Machine-learning estimates, not calculations

{"compound": "orthorhombic ScGe(010)/chalcopyrite CuAlTe2(110) junction", "method": "ML-predicted r2SCAN+rVV10", "remark": "this method failed a lab check: work of separation", "ideal work of separation [J/m2]": 0.97}
{"compound": "Pnma ZrGe(110) on P63mc GaN(11-20)", "method": "ML-predicted r2SCAN+rVV10", "remark": "this method failed a lab check: work of separation", "ideal work of separation [J/m2]": 1.82}
{"compound": "cubic LiCl(100)/rhombohedral CdCN2(01-12) junction", "method": "ML-predicted r2SCAN+rVV10", "ideal work of separation [J/m2]": 0.55}
{"compound": "hexagonal BeO(10-10)/PbFCl-type BaHCl(001) junction", "method": "ML-predicted r2SCAN+rVV10", "ideal work of separation [J/m2]": 0.85}
{"compound": "R-3m Cs2O(0001) on P21/m HfSe3(10-1)", "method": "ML-predicted r2SCAN+rVV10", "ideal work of separation [J/m2]": 0.37}
{"compound": "P4/nmm TaMoN(001) on Fm-3m HoAs(100)", "method": "ML-predicted r2SCAN+rVV10", "ideal work of separation [J/m2]": 1.24}
{"compound": "triclinic Ca2V2O7(101)/orthorhombic MgSiN2(010) junction", "method": "ML-predicted r2SCAN+rVV10", "ideal work of separation [J/m2]": 1.53}
{"compound": "fcc Pb(100)/tetragonal YSi2(001) junction", "method": "ML-predicted r2SCAN+rVV10", "ideal work of separation [J/m2]": 1.07}
{"compound": "hexagonal Hf2S(0001)/SiO2(101) [P41212] junction", "method": "ML-predicted r2SCAN+rVV10", "remark": "this method failed a lab check: work of separation", "ideal work of separation [J/m2]": 3.04}
{"compound": "cubic GaN(110)/double perovskite Ca3WO6(010) junction", "method": "ML-predicted r2SCAN+rVV10", "ideal work of separation [J/m2]": 1.92}
{"compound": "trigonal Co2AlSi2(0001)/cubic BP(111)B junction", "method": "ML-predicted r2SCAN+rVV10", "remark": "this method failed a lab check: work of separation", "ideal work of separation [J/m2]": 2.66}
{"compound": "cubic TbHg(110)/B2 VTc(110) junction", "method": "ML-predicted r2SCAN+rVV10", "ideal work of separation [J/m2]": 3.26}
{"compound": "tetragonal Hf5Te4(110)/tetragonal CuBSe2(110) junction", "method": "ML-predicted r2SCAN+rVV10", "remark": "this method failed a lab check: work of separation", "ideal work of separation [J/m2]": 0.73}
{"compound": "orthorhombic SrNbO3(101)/tetragonal BiOCl(001) junction", "method": "ML-predicted r2SCAN+rVV10", "remark": "this method failed a lab check: work of separation", "ideal work of separation [J/m2]": 1.2}
{"compound": "Li(110)/Pd2Si(11−21) (Fe2P type) interface", "method": "ML-predicted r2SCAN+rVV10", "remark": "this method has passed no lab check, and failed one on pairs that react", "ideal work of separation [J/m2]": 2.29}
{"compound": "monoclinic NbTe2(20-1)/hexagonal WS2(0001) junction", "method": "ML-predicted r2SCAN+rVV10", "remark": "this method failed a lab check: work of separation", "ideal work of separation [J/m2]": 0.27}